{"compound": "amorphous Ta0.63Zr0.3B0.07Ox", "method": "ML-r²SCAN", "remark": "a learned potential made the glass", "static relative permittivity εr": 18.9}
{"compound": "amorphous Y0.69Hf0.31Ox", "method": "ML-r2SCAN+rVV10", "remark": "a learned potential made the glass", "elastic modulus (E) [GPa]": 122}